Surrogate-model predictions

Within ML-estimated r2SCAN+rVV10, the Cu₃Al(100) (Pmmn)/BeO(101̄0) (P6₃mc) interface (remark: this method failed a lab check: work of separation) is found to have a work of separation of 1.11 J/m².